Properties predicted by machine learning (not first-principles results)

monoclinic Ga<sub>2</sub>O<sub>3</sub>(100) with a hexagonal Zn(0001) overlayer by ML-r²SCAN+rVV10 with HSE06 band edges (remark: this method failed a lab check) -> n-type barrier height 0.2 eV
amorphous Ta<sub>18.7</sub>Pb<sub>14</sub>Zn<sub>3.2</sub>O<sub>64</sub> by ML-r²SCAN with HSE06's shift (remark: a learned potential made the glass; this method failed a lab check) -> predicted optical band gap E<sub>g</sub> from the Tauc plot 4.0 eV